# Machine-learning estimates for known or invented materials (not first-principles results)

Task: estimate the ML-r²SCAN result for Bi4SnCa4 [P212121].
Answer: reflectance below the gap 0.35